Approximate values from a learned model for real and hypothetical materials (not calculations).

ML-r²SCAN predicts that Co and Ge on each other's sites in YCo4Ge2 [Pnnm] (charge: 0) has an E<sub>f</sub> (close antisite pair) of 1.2 eV.
ML-r2SCAN+rVV10 predicts that a single B ↔ Si site swap in B2 O11 Si4 [P-1, No. 2] (charge: 0) has an E<sub>f</sub> (close antisite pair) of 0.8 eV.
ML-r²SCAN predicts that Ge and Ag on each other's sites in ScAgGe [Pnma] (charge: 0) has an E<sub>f</sub> (close antisite pair) of 1.2 eV.
ML-r²SCAN gives V and Nb on each other's sites in Hf3NbV8 [R3m] (charge: 0) an E<sub>f</sub> (close antisite pair) of 0.0 eV.
ML-r²SCAN gives Mg and Si on each other's sites in Mg2SiO4 [Cmc21] (charge: 0) an E<sub>f</sub> (close antisite pair) of 1.2 eV.
ML-r²SCAN predicts that Al and Mg on each other's sites in MgAl4O7 [C2/c] (charge: 0) has an E<sub>f</sub> (close antisite pair) of 1.5 eV.
ML-r²SCAN gives a single In ↔ Bi site swap in Bi1 Ga1 In2 [F-43m, No. 216] (charge: 0) an E<sub>f</sub> (close antisite pair) of 0.2 eV.
ML-r2SCAN+rVV10 predicts that a single As ↔ Bi site swap in As3 Bi8 P2 Sb3 [Pmm2, No. 25] (charge: 0) has an E<sub>f</sub> (close antisite pair) of 0.0 eV.
ML-r2SCAN+rVV10 gives a single Se ↔ S site swap in S2 Se5 Y5 [C2/m, No. 12] (charge: 0) an E<sub>f</sub> (close antisite pair) of 0.1 eV.
ML-r²SCAN gives a single Al ↔ Ta site swap in Ta<sub>3</sub>AlC<sub>2</sub> MAX phase (charge: 0) an E<sub>f</sub> (close antisite pair) of 3.3 eV.
ML-r²SCAN gives a single In ↔ Au site swap in Au1 In4 Ni1 Sr1 Y1 [Cm, No. 8] (charge: 0) an E<sub>f</sub> (close antisite pair) of 0.5 eV.
ML-r²SCAN predicts that a single N ↔ Si site swap in N6 Si1 W3 [P31m, No. 157] (charge: 0) has an E<sub>f</sub> (close antisite pair) of 9.0 eV.
ML-r²SCAN gives a single Ga ↔ As site swap in As1 Ga1 Ge3 N5 Sc1 [F-43m, No. 216] (charge: 0) an E<sub>f</sub> (close antisite pair) of 2.2 eV.
ML-r2SCAN+rVV10 predicts that a single Co ↔ As site swap in As1 Co1 Te1 [R-3m, No. 166] (charge: 0) has an E<sub>f</sub> (close antisite pair) of 3.1 eV.
ML-r2SCAN+rVV10 gives a single Se ↔ W site swap in tungsten(IV) selenide (WSe<sub>2</sub>) [P6<sub>3</sub>/mmc, No. 194] (charge: 0) an E<sub>f</sub> (close antisite pair) of 8.6 eV.
ML-r²SCAN predicts that a single Mn ↔ Ge site swap in Ge2 Mn1 Zr1 [Pbam, No. 55] (charge: 0) has an E<sub>f</sub> (close antisite pair) of 1.9 eV.
ML-r²SCAN predicts that a single Au ↔ Ag site swap in Ag1 Au1 Cu1 [P-62m, No. 189] (charge: 0) has an E<sub>f</sub> (close antisite pair) of 0.0 eV.
ML-r2SCAN+U gives a single Ba ↔ Co site swap in Al6 Ba2 Co1 O12 [R-3, No. 148] (charge: 0) an E<sub>f</sub> (close antisite pair) of 4.5 eV.
ML-r2SCAN+U predicts that a single Co ↔ Ag site swap in Ag1 Co1 O2 [R-3m, No. 166] (charge: 0) has an E<sub>f</sub> (close antisite pair) of 4.1 eV.
ML-r²SCAN predicts that a single Co ↔ W site swap in Co4 Ni1 S8 W1 [R3m, No. 160] (charge: 0) has an E<sub>f</sub> (close antisite pair) of 1.3 eV.
ML-r²SCAN gives a single Ge ↔ Pt site swap in Ge8 Pt21 [I4<sub>1</sub>/a, No. 88] (charge: 0) an E<sub>f</sub> (close antisite pair) of 1.4 eV.
ML-r²SCAN gives a single Sr ↔ Si site swap in strontium monosilicide (SrSi) [Cmcm, No. 63] (charge: 0) an E<sub>f</sub> (close antisite pair) of 5.1 eV.
ML-r2SCAN+rVV10 gives Cd and Sb on each other's sites in CdSb2 [Pna21] (charge: 0) an E<sub>f</sub> (close antisite pair) of 1.8 eV.
ML-r²SCAN gives Ga and Au on each other's sites in CsGa4Si4Au5 [P4/mmm] (charge: 0) an E<sub>f</sub> (close antisite pair) of 0.4 eV.